Machine-learning estimates, not calculations

With estimated r2SCAN+rVV10, we obtain for cubic YSb(100)/CsCl-type HoHg(110) a work of separation W_sep of 1.43 J m-2.

Calculations on tetragonal TiAl(110)/trigonal Ti2O(01-11) with estimated r2SCAN+rVV10 yield a work of separation W_sep of 3.16 J m-2.

With estimated r2SCAN+rVV10, we obtain for trigonal BaMg2Sb2(0001)/cubic GaSb(110) a work of separation W_sep of 0.56 J m-2.

Calculations on the Hf(0001)–W2C(101) interface with estimated r2SCAN+rVV10 (remark: this method has passed no lab check, and failed one on pairs that react) yield a work of separation W_sep of 4.77 J m-2.

With estimated r2SCAN+rVV10, we obtain for orthorhombic CaTi2O4(001)/CaCu5-type ThIr5(11-21) a work of separation W_sep of 2.75 J m-2.

With estimated r2SCAN+rVV10, we obtain for Fm-3m HfB12(110) on F-43m InAs(110) (remark: this method failed a lab check: work of separation) a work of separation W_sep of 1.93 J m-2.

With estimated r2SCAN+rVV10, we obtain for hexagonal CaAgAs(10-10)/tetragonal K2HgO2(110) a work of separation W_sep of 0.95 J m-2.

Calculations on the Na(110)–NaF(110) interface with estimated r2SCAN+rVV10 (remark: this method failed a lab check: a work of adhesion's change between two substrates) yield a work of separation W_sep of 0.42 J m-2.